Estimated by a model fitted to DFT

compound, method, remark, work per unit area to separate the interface into two free surfaces [J/m^2]
YZn(110) [Pm-3m] on PbCl2(001) [Pnma], ML-r2SCAN+rVV10, this method failed a lab check: work of separation, 1.31
Ti3O(10-11) [P-31c] on NiGe(001) [Pnma], ML-r2SCAN+rVV10, -, 3.85